Rough figures, taken from calculations and perturbed at random.

Approximate DFT-r2SCAN relative energy E$_{rel}$ on a lattice site in the 1st atomic plane of Si (main interface site taken as zero) for Al in place of Ge or Si at the interface of Si0.75Ge0.25 on Si(110) (1.19×10¹⁴ per cm²) (remark: the alloy is an ordered stand-in): about 0.06 eV.
Our approximate DFT-r2SCAN estimate of the ΔE relative to the closest pair (lowest found, q = +2, d = 4.22 Å) for F$_\text{O}$-Hf$_\text{Y}$ in cubic Y$_{2}$O$_{3}$ is about -0.18 eV.
For the transition level ε(0/−3) measured from the VBM of Al$_\text{Ti}$-Mg$_\text{Ti}$ in rutile TiO$_{2}$ (remark: sensitive to the host's soft mode), approximate DFT-r2SCAN yields -0.30 eV.
The table lists the approximate r2SCAN (VASP, relaxed, spin orbit: False) ΔΦ$_{Bn}$ for Sb substituting for Ge in plane 2 at the interface of amorphous Ti$_{0.50}$(Si,Ge)0.50 on Si$_{0.5}$Ge$_{0.5}$ (site 3, with 1 Ti, 3 Ge and 1 Si neighbors, sample 13) as about 0.01 eV.
The predicted Q (diffusion) for Ir-vacancy-assisted migration of Ir-site Mo in Ir (#225, fcc), using approximate DFT-r2SCAN, is 5.00 eV.
With the approximate DFT-r2SCAN functional, the migration energy in the (0 0 1) plane for B migration by the interstitial mechanism in WSe2 (P63/mmc, bulk 2H, charge +1) works out to about 1.0 eV.
According to approximate DFT-r2SCAN, the transition level ε(0/−3) measured from the VBM for the V$_\text{Sc}$ defect in cubic Sc$_{2}$O$_{3}$ (#206) equals about 0.56 eV.
The approximate DFT-r2SCAN prediction for the binding energy E$_{b}$ (energy cost of separating the pair) for Cl$_\text{S}$[0] + Re$_\text{Mo}$[0] → (Cl$_\text{S}$-Re$_\text{Mo}$)[0] of Cl$_\text{S}$-Re$_\text{Mo}$ in 2H-MoS$_{2}$ (#194) (remark: the donor level of Re_Mo is probably too deep) is -0.1 eV.
